Values estimated by a neural network for possibly hypothetical materials.

Calculations on a dilute Fe impurity in Pt in Im-3m, cubic with ML-r2SCAN meta-GGA yield a solution enthalpy referenced to the pure solute element of -1.34 eV.

Calculations on a dilute Bi impurity in Ti in P63/mmc, hexagonal with ML-r2SCAN meta-GGA yield a solution enthalpy referenced to the pure solute element of -0.36 eV.

With ML-r2SCAN+rVV10, we obtain for a dilute Fe impurity in Sb in R-3m, rhombohedral a solution enthalpy referenced to the pure solute element of 1.74 eV.

Calculations on a dilute Ni impurity in fcc Zr with ML-r2SCAN meta-GGA yield a solution enthalpy referenced to the pure solute element of 0.48 eV.